Values estimated by a neural network for real and hypothetical materials (not simulated directly)

1L PtSe₂ contacted by Os (101̄0) by ML-r2SCAN+rVV10 => unrelaxed interfacial cleavage energy 2.44 J m-2
1L GaTe contacted by graphite by ML-r2SCAN+rVV10 => unrelaxed interfacial cleavage energy 0.26 J m-2
1L PtS₂ contacted by Ti₃C₂Cl₂ by ML-r2SCAN+rVV10 => unrelaxed interfacial cleavage energy 0.23 J m-2
1L SnSe₂ contacted by Hf (0001) by ML-r2SCAN+rVV10 => unrelaxed interfacial cleavage energy 6.79 J m-2
monolayer GeSe on Sb(0001) by ML-r2SCAN+rVV10 => unrelaxed interfacial cleavage energy 0.36 J m-2
1L HfSe₂ contacted by Cu₃Au (111) by ML-r2SCAN+rVV10 => unrelaxed interfacial cleavage energy 0.75 J m-2
1L α-In₂Se₃ (octahedral In down) contacted by VS₂ by ML-r2SCAN+rVV10 => unrelaxed interfacial cleavage energy 0.25 J m-2
1L InSe contacted by TiN (100) by ML-r2SCAN+rVV10 => unrelaxed interfacial cleavage energy 0.60 J m-2
1L HfS₂ contacted by ZrTe₂ by ML-r2SCAN+rVV10 => unrelaxed interfacial cleavage energy 0.23 J m-2
monolayer PdSe2 on Pd(111) by ML-r2SCAN+rVV10 => unrelaxed interfacial cleavage energy 1.81 J m-2
monolayer MoSe2 on Rh(111) by ML-r2SCAN+rVV10 => unrelaxed interfacial cleavage energy 1.45 J m-2
1L ZrNCl contacted by Rh (111) by ML-r2SCAN+rVV10 => unrelaxed interfacial cleavage energy 0.45 J m-2